compound	symmetry	theory	hole effective mass [m0]
monoclinic RbTlCdSe3	C2	ML-r²SCAN+rVV10	1.07